Calculated results with some random noise added

{"formula": "monoclinic HfO2", "case": "N occupying one O site and the Lu-on-Hf substitution on neighbouring sites", "xc": "approximate HSE06", "remark": "the host may rearrange around Lu_Hf–N_O(+4); the host may rearrange around Lu_Hf–N_O(+3)", "transition level above valence band (+4/+3) [eV]": 1.16}